Estimated by a model fitted to DFT

compound, space group, system, functional, result
zinc-blende CdTe, "F-43m, #216", substitutional B impurity at the Cd site paired with a substitutional Hf impurity at the Cd site, surrogate HSE06, "binding energy of the complex (B_{Cd}^{•} + Hf_{Cd}^{••} -> (B_{Cd}–Hf_{Cd})^{•••}, positive = bound) -0.38 eV"
baddeleyite (ZrO2), -, substitutional Nb impurity at the Zr site paired with a substitutional Ta impurity at the Zr site, estimated HSE06, "binding energy of the complex (Nb_{Zr}′ + Ta_{Zr}^{•} -> (Nb_{Zr}–Ta_{Zr})^{×}, positive = bound) 0.26 eV"
zinc-blende AlAs, "F-43m, #216", substitutional Cu impurity at the Al site paired with a substitutional Ge impurity at the Al site, ML-HSE06, "binding energy of the complex (Cu_{Al}^{×} + Ge_{Al}^{•} -> (Cu_{Al}–Ge_{Al})^{•}, positive = bound) 0.13 eV"
alpha-CaF2, -, substitutional C impurity at the Ca site paired with a substitutional S impurity at the F site, ML-HSE06, "binding energy of the complex (C_{Ca}^{••} + S_{F}^{•••} -> (C_{Ca}–S_{F})^{•••••}, positive = bound) 0.74 eV"